{"compound": "Sb8Se3Te9", "space_group": "P-1", "system": "neutral Sb vacancy, Sb-rich", "method": "ML-r²SCAN+rVV10", "change in total magnetic moment [Bohr magnetons]": 0.05}
{"compound": "CdRh2O4", "space_group": "Fd-3m", "system": "neutral O vacancy, O-rich", "method": "ML-DFT-r2SCAN", "change in total magnetic moment [Bohr magnetons]": 0.01}
{"compound": "La2OS2", "space_group": "No. 14", "system": "V_S (q = 0), in the sulfur-rich limit", "method": "ML-DFT-r2SCAN", "change in total magnetic moment [Bohr magnetons]": 0.00}
{"compound": "Ta5Si3", "space_group": "No. 140", "system": "V_Si (q = 0), in the silicon-rich limit", "method": "ML-DFT-r2SCAN", "change in total magnetic moment [Bohr magnetons]": 0.00}
{"compound": "SnCoSr", "space_group": "No. 62", "system": "V_Sn (q = 0), in the tin-rich limit", "method": "ML-DFT-r2SCAN", "change in total magnetic moment [Bohr magnetons]": 0.27}
{"compound": "Rh6NbPd5", "space_group": "No. 65", "system": "V_Rh (q = 0), in the rhodium-rich limit", "method": "ML-DFT-r2SCAN", "change in total magnetic moment [Bohr magnetons]": 0.00}
{"compound": "OS", "space_group": "No. 1", "system": "V_S (q = 0), in the sulfur-rich limit", "method": "ML-r²SCAN+rVV10", "change in total magnetic moment [Bohr magnetons]": 0.01}
{"compound": "CdSb2O4", "space_group": "No. 135", "system": "V_Sb (q = 0), in the antimony-rich limit", "method": "ML-DFT-r2SCAN", "change in total magnetic moment [Bohr magnetons]": 0.99}
{"compound": "YTi2Ga4", "space_group": "I4/mmm", "system": "neutral Ti vacancy, Ti-rich", "method": "ML-DFT-r2SCAN", "change in total magnetic moment [Bohr magnetons]": 1.58}
{"compound": "Rh3Al2S2", "space_group": "R-3m", "system": "neutral Al vacancy, Al-rich", "method": "ML-DFT-r2SCAN", "change in total magnetic moment [Bohr magnetons]": 0.00}
{"compound": "K7GaAs2", "space_group": "C2/m", "system": "neutral K vacancy, K-rich", "method": "ML-DFT-r2SCAN", "change in total magnetic moment [Bohr magnetons]": 0.33}
{"compound": "Ti2V3Ni4", "space_group": "R3m", "system": "neutral Ni vacancy, Ni-rich", "method": "ML-DFT-r2SCAN", "change in total magnetic moment [Bohr magnetons]": 0.02}